These calculated values have been blurred a little, so none is exact.

The entry for a La$_2$Hf$_2$O$_7$ (110)/PbTe (110) stack records the approximate r2SCAN+rVV10 with HSE06 band edges band offset VBM(La$_2$Hf$_2$O$_7$) − VBM(PbTe) as -4.04 eV.
The approximate r2SCAN+rVV10 with HSE06 band edges band offset VBM(InSb) − VBM(BiF$_3$) for an InSb (100)/BiF$_3$ (010) stack is about 4.49 eV.
With approximate r2SCAN+rVV10 with HSE06 band edges, the band offset VBM(LiOH) − VBM(Si) for a LiOH (001)/Si (100) stack is -2.2 eV.
The approximate r2SCAN+rVV10 with HSE06 band edges band offset VBM(CrCl$_3$) − VBM(MgO) for a CrCl$_3$ (0001)/MgO (100) stack is -1.5 eV.
If you need the band offset VBM(In$_2$Si$_2$O$_7$) − VBM(HfSe$_2$) for an In$_2$Si$_2$O$_7$ (110)/HfSe$_2$ (0001) stack, approximate r2SCAN+rVV10 with HSE06 band edges gives -2.21 eV.
The band offset VBM(Cu$_3$VS$_4$) − VBM(MgSiN$_2$) that approximate r2SCAN+rVV10 with HSE06 band edges assigns to a Cu$_3$VS$_4$ (110)/MgSiN$_2$ (010) stack is about 1.81 eV.
Estimated band offset VBM(Al$_2$O$_3$) − VBM(Ca$_2$V$_2$O$_7$) for a rhombohedral Al$_2$O$_3$ (01$\bar{1}$2)/Ca$_2$V$_2$O$_7$ (100) stack (approximate r2SCAN+rVV10 with HSE06 band edges): 1.30 eV.
Q: What is the approximate r2SCAN+rVV10 with HSE06 band edges band offset VBM(SrZrN$_2$) − VBM(BaCu$_2$S$_2$) for R-3m SrZrN2(10-14) on Pnma BaCu2S2(001)? A: -1.0 eV.
The approximate r2SCAN+rVV10 with HSE06 band edges data give the band offset VBM(GeS) − VBM(ThCu$_2$P$_2$) for a GeS (001)/ThCu$_2$P$_2$ (0001) stack as about -0.6 eV.
Evaluating the band offset VBM(Si$_2$N$_2$O) − VBM(ZrO$_2$) for a Si$_2$N$_2$O (110)/ferroelectric orthorhombic ZrO$_2$ (100) stack with approximate r2SCAN+rVV10 with HSE06 band edges gives about 2.1 eV.
If approximate r2SCAN+rVV10 with HSE06 band edges is used for Imma MgB7(010) on Fm-3m GeTe(110), the resulting band offset VBM(MgB$_7$) − VBM(GeTe) is about -1.38 eV.
For a SiGe (110)/TbNiSb (110) stack (remark: 4f levels left out), the band offset VBM(SiGe) − VBM(TbNiSb) at the approximate r2SCAN+rVV10 with HSE06 band edges level of theory is about 0.05 eV.
Next is a CaIn$_2$P$_2$ (10$\bar{1}$0)/TlSbTe$_2$ (10$\bar{1}$1) stack, where approximate r2SCAN+rVV10 with HSE06 band edges puts the band offset VBM(CaIn$_2$P$_2$) − VBM(TlSbTe$_2$) at 0.2 eV.
[approximate r2SCAN+rVV10 with HSE06 band edges] The band offset VBM(Si$_2$N$_2$O) − VBM(TeO$_2$) for a Si$_2$N$_2$O (010)/TeO$_2$ (101) stack is about -0.95 eV.
Q: What is the approximate r2SCAN+rVV10 with HSE06 band edges band offset VBM(CaO$_2$H$_2$) − VBM(BaNiF$_6$) for a CaO$_2$H$_2$ (0001)/BaNiF$_6$ (11$\bar{2}$0) stack? A: 2.8 eV.
For a SrNb$_2$O$_6$ (010)/ZnGeAs$_2$ (110) stack, the band offset VBM(SrNb$_2$O$_6$) − VBM(ZnGeAs$_2$) expected from approximate r2SCAN+rVV10 with HSE06 band edges is about -3.02 eV.
Approximate r2SCAN+rVV10 with HSE06 band edges predicts the band offset VBM(YSF) − VBM(ZnSe) for an YSF (10$\bar{1}$0)/ZnSe (110) stack to be -0.4 eV.
Approximate r2SCAN+rVV10 with HSE06 band edges | Fd-3m Ca2Ta2O7(110) on R-3m CdCN2(01-12) | band offset VBM(Ca$_2$Ta$_2$O$_7$) − VBM(CdCN$_2$) | 0.0 eV
